1. ZrTeO5 (C2/c): ML-DFT-r2SCAN theoretical density 5.58 g/cm³
2. Ca1 Ir1 O6 Sn1 (C2/c, No. 15): ML-DFT-r2SCAN predicted slope of the minimum direct gap vs. ln(V/V0) 0.94 eV
3. LiMnPt6 (Fm-3m): ML-DFT-r2SCAN (remark: probably metallic, and in good metals electrons carry most of the heat) glass limit of κ_lat 0.819 W/m-K
4. Mn1 Sn4 Te5 (I4, No. 79): ML-r2SCAN+rVV10 elastic modulus c11 84 GPa